crystal & space group & case & theory & remark & result \\
\hline
tetragonal Ba2CuGa7 & #99 & - & ML-DFT-r2SCAN & - & bulk modulus B0 56 GPa \\
triclinic K3V2AsO8 & #1 & evaluated at temperature T = 300 K & ML-DFT-r2SCAN & - & isotopically pure lattice thermal conductivity 0.71 W/(m K) \\
amorphous Al18.6Ti10.9Hf6.9O63.6 & - & - & ML-r²SCAN+rVV10 & a learned potential made the glass & formation energy per atom -3.36 eV per atom \\
Ir(111) on KBr(110) (rock salt type) & - & - & ML-r²SCAN+rVV10 with HSE06 band edges & - & φBn 2.78 eV \\
orthorhombic LaHf3N & #31 & - & ML-DFT-PBEsol & - & bulk modulus B0 97 GPa \\
orthorhombic La2Be3Co9Ni8Pt10 & #35 & (110) surface & ML-DFT-r2SCAN & - & OH adsorption energy using the regularized-restored SCAN (r²SCAN) functional -1.39 eV \\
Si0.25Ge0.75/Si0.875Ge0.125 on Si0.25Ge0.75(001) & - & - & ML-HSE06 with spin–orbit coupling & this method failed a lab check & CBO (Si0.875Ge0.125 relative to Si0.25Ge0.75) -0.60 eV \\
orthorhombic Te2Ge & #62 & neutral point defect V_Ge, germanium-rich environment & ML-DFT-r2SCAN & - & defect formation energy 0.84 eV \\
orthorhombic Zr3Ti6Ni10O29 & #25 & (100) surface & ML-DFT-r2SCAN & - & specific surface energy 1.26 J m-2 \\
orthorhombic W3Ge5 & #65 & (110) surface & ML-DFT-r2SCAN & - & specific surface energy 1.41 J m-2 \\
LaScO3/PbZr0.25Ti0.75O3 heterojunction grown on GdScO3(001) & - & - & an ML model of a dielectric-dependent hybrid with spin–orbit coupling & this method failed a lab check & CBO (PbZr0.25Ti0.75O3 relative to LaScO3) -2.82 eV \\
tetragonal C4H16Cl2N2O10 & #127 & - & ML-r²SCAN+rVV10 & - & formation energy per atom -0.57 eV per atom \\